Estimates, from a fitted model

# ML-estimated Debye temperature [kelvins]; ML-estimated thermal conductivity λ [W/(m K)]; ML-estimated formation enthalpy [eV/at.]
PrCo1.8As1.9Sb0.1: 300, 10.0, -0.79
CeCoS2: 320, 2.14, -1.59
K2Zn2I2NCl: 170, 0.82, -1.12
Mn2.97Fe0.3Si0.5Ge0.5: 430, 6.0, -0.21
Se0.83Mn1.17: 260, 2.05, -0.55
Sr3CaSn2: 210, 0.97, -0.70
Mo4Ga20.44S0.56: 270, 4.89, -0.17
TiInNi: 330, 5.5, -0.37
YMgGaPt2Au3: 210, 23.2, -0.70
RbYbV4O12: 350, 2.20, -2.69
CuTe3.9Ir2S0.1: 160, 3.42, -0.27
HoGeIr: 300, 8.9, -0.99
Rb3LiCr2O8: 260, 1.43, -2.09
CaSbPd: 250, 22.3, -0.96
Lu4Mn2S0.0376In0.9024Ge4: 270, 4.41, -0.70
LuPdC2: 380, 16.6, -0.39
P0.83Mo5B2.17: 500, 24.7, -0.41
NiGe2H2N4: 490, 8.0, -0.17
CaIrSi (P213): 260, 12.7, -0.84
CdH6N3O6: 270, 1.16, -0.49
AuGe4: 230, 18.7, 0.05
Mo5P0.58B2.42: 510, 23.5, -0.39
CrAg4TePd2Cl9: 160, 0.376, -0.73
Cr2B6Rh3 (Cmmm, no. 65): 600, 19.9, -0.36